Estimates, from a fitted model

ML-estimated band gap [eV]:
CH₅N₂SnCl₃ 3.4
K2Cu2SnSe4 (Ibam) 1.5
Te₂Bi₂S₀.₂₅O₀.₇₅ 0.35
Mg₂Al₀.₇In₀.₃AgTe₄ 2.2
Ti₄La₄ZnO₁₅ 3.7
PMoSe 0.8
Ga₃Ge₇K₃Te₂₀ 1.0
Al0.49Zn0.51P0.7S0.3 2.5
LiBi0.8Gd0.2O2 2.9
TaCd₂N₃ 1.9
BaCdGeO4 3.9
SmCl₀.₉Br₀.₁O 4.9
SnTl₂MgS₄ 2.0
CdNa₂GeTeSe₃ 1.9
TlHO₂ 2.4
Cs3Bi1.8Sb0.2Br9 2.6